Machine-learning estimates, not calculations

ML-HSE06 predicts that interstitial Fe diffusion in Ge in Fd-3m (diamond-cubic, charge +3) has a long-range migration barrier of 0.71 eV. ML-estimated HSE06 gives a complex of the Mn_i defect and an extra N atom between lattice sites at nearest-neighbour separation in ferroelectric orthorhombic HfO2 (remark: shallow levels aren't counted) a -2/-3 thermodynamic level (from VBM) of 5.71 eV. surrogate HSE06 gives Ca migration by the vacancy mechanism in SiC in F-43m (3C, on C's site, paired with a vacancy of C, charge 0) a long-range migration barrier of 5.19 eV. surrogate HSE06 gives Li on Al's site next to interstitial Ni in w-AlN a binding energy (attraction positive) for Li_Al(-1) + Ni_i(+1) → Li_Al–Ni_i(0) of 2.85 eV. ML-predicted r2SCAN gives N(P) diffusing via V(P) carrying total charge +1 in GaP in F-43m (zinc-blende) a migration enthalpy of 2.75 eV. estimated HSE06 predicts that the O_C-Te_C complex in diamond (remark: shallow levels aren't counted) has a 0/-1 thermodynamic level (from VBM) of 4.02 eV. estimated HSE06 gives a C_O substitution next to Ti at a Sn site in tetragonal SnO (remark: shallow levels aren't counted) a +4/0 thermodynamic level below the CBM of 0.36 eV. surrogate HSE06 predicts that interstitial vanadium paired with interstitial oxygen in zinc-blende SiGe (alloy in an ordered configuration) has an E_bind ((O_i-vanadium_i)^+2 from O_i^0 + vanadium_i^+2, isolated defects minus complex) of 0.5 eV. estimated HSE06 predicts that Se on O's site next to Sn on Si's site in Si2N2O in Cmc21 has an energy lowering upon pairing, Se_O(+2) + Sn_Si(0) → Se_O–Sn_Si(+2) of 0.93 eV. ML-HSE06 predicts that the Cd-on-Mg substitution as a nearest neighbour of F at a site normally held by O in MgO in Fm-3m has a binding energy of the -1 complex of 1.18 eV. estimated r2SCAN gives Sn(i) carrying total charge +4 in YF3 in Pnma (orthorhombic) an energy barrier for diffusion (excluding formation) of 2.19 eV. ML-estimated HSE06 gives substitutional Mg on the Zr site directly beside Nb on the Zr sublattice in monoclinic ZrO2 a complex binding energy, Mg_Zr(-2) + Nb_Zr(0) → Mg_Zr–Nb_Zr(-2) of 0.11 eV. estimated HSE06 predicts that Li on Zn's site next to Ti on Zn's site in cubic ZnSe has a neutral binding energy of 2.03 eV. ML-estimated HSE06 predicts that a vacancy of Al next to interstitial Cu in rhombohedral LaAlO3 (remark: shallow levels aren't counted) has a ε(+2/0) − E_V of 0.67 eV. estimated HSE06 predicts that the O_Se-Cu_i complex in bulk 2H-WSe2 has a pair binding energy at total charge 0 of 0.07 eV. ML-estimated HSE06 predicts that Cl on the As site next to a vacant Ga site in zinc-blende GaAs (remark: shallow levels aren't counted) has a +1/0 ionization level above the VBM of 0.1 eV. surrogate HSE06 predicts that molybdenum in place of one gallium atom paired with a copper interstitial in β-Ga2O3 has a binding energy of the pair in charge state +2 of -0.11 eV. ML-estimated r2SCAN predicts that the +2 state of Te on O moving with a neighbouring V_O in Al2O3 (corundum) has a migration barrier of 3.4 eV. estimated HSE06 gives one P atom in place of a host In atom and the O interstitial side by side in bixbyite In2O3 a binding energy (positive if they attract) (P_In(+2) + O_i(0) → P_In–O_i(+2)) of 0.93 eV. ML-predicted HSE06 predicts that an interstitial Fe atom directly beside a single Zn atom replacing Ti in rutile TiO2 has a binding energy, neutral complex from neutral partners of 4.46 eV. estimated r2SCAN predicts that interstitially diffusing Re in the +3 charge state in Si in Fd-3m (diamond-cubic) has a migration barrier of 1.48 eV. estimated HSE06 predicts that a F atom at an interstitial site beside a Si_O substitution in wurtzite ZnO (remark: shallow levels aren't counted) has a +2/+1 thermodynamic level (from VBM) of 1.07 eV. estimated HSE06 gives the H_i defect next to Hf on the Ce sublattice in ceria (CeO2) a fixed-charge binding energy for Hf_Ce(0) + H_i(0) → Hf_Ce–H_i(0) of 0.32 eV. ML-HSE06 gives the As_O-Cd_Be complex in wurtzite BeO in P63mc a complex binding energy for total charge +2 of 1.12 eV. estimated HSE06 gives the 1NN complex of the I_S substitutional defect with Cl at a site normally held by S in 2H-MoS2 in P63/mmc (remark: shallow levels aren't counted) a transition level for +2/+1 relative to the VBM of 0.57 eV. estimated HSE06 predicts that Mg on the Zn site beside Lu replacing a Ga atom in crystalline InGaZnO4, with Ga and Zn ordered in rows has a binding energy, neutral complex from neutral partners of 0.01 eV. surrogate r2SCAN predicts that the +3 state of Al_int in ZnTe in F-43m (zinc-blende) has a diffusion barrier of 1.04 eV. ML-predicted r2SCAN gives interstitial Cd with charge +2 in SiO2 (α-quartz) a kinetic barrier to long-range diffusion of 0.15 eV. estimated HSE06 gives a F_O substitution paired with Zn in place of one Zr atom in zircon-type ZrSiO4 a binding energy evaluated at mid-gap of 1.29 eV. ML-estimated r2SCAN gives He(i) in rock-salt TiC a migration barrier of 0.97 eV. estimated HSE06 gives interstitial H paired with a Na interstitial in zinc-blende GaSb in F-43m a binding energy of the +2 complex of -0.11 eV. surrogate HSE06 predicts that the La_Zr-V_Hf complex in Hf0.5Zr0.5O2 in hafnia's polar orthorhombic form, with Hf and Zr in alternate (001) planes has a binding energy associated with La_Zr(0) + v_Hf(0) → La_Zr–v_Hf(0) of 1.36 eV.